Neural-network predictions for real and hypothetical materials (not simulated directly)

Q: What does ML-r²SCAN give for Ti2V2Cr3 in R-3m?
A: The magnetisation μ0M is 0.061 T.